Estimated by a model fitted to DFT

With ML-predicted r2SCAN+rVV10, we obtain for P-6m2 NbN(10-12) on R-3m CuRhO2(10-11) (remark: this method failed a lab check: work of separation) a work of separation (WoS) of 4.69 J/m^2.
Calculations on Pm-3m TlBr(110) on R-3m Sr2NBr(10-14) with ML-predicted r2SCAN+rVV10 yield a work of separation (WoS) of 0.66 J/m^2.
With ML-predicted r2SCAN+rVV10, we obtain for F-43m GaP(110) on I-42d ZnSnP2(110) a work of separation (WoS) of 1.96 J/m^2.
Calculations on a Rh (111)/LaZn5 (11-21) junction with ML-predicted r2SCAN+rVV10 yield a work of separation (WoS) of 3.77 J/m^2.
Calculations on a CuAu3 (110)/PtSi (101) junction with ML-predicted r2SCAN+rVV10 yield a work of separation (WoS) of 2.69 J/m^2.
Calculations on I4/mcm Hf2Si(101) on R-3m Ba2NF(10-14) with ML-predicted r2SCAN+rVV10 (remark: this method failed a lab check: work of separation) yield a work of separation (WoS) of 1.58 J/m^2.
With ML-predicted r2SCAN+rVV10, we obtain for a Ni3Sn4 (100)/Fe (110) junction a work of separation (WoS) of 3.29 J/m^2.
Calculations on a Mo3Te4 (10-11)/ThN (100) junction with ML-predicted r2SCAN+rVV10 yield a work of separation (WoS) of 1.69 J/m^2.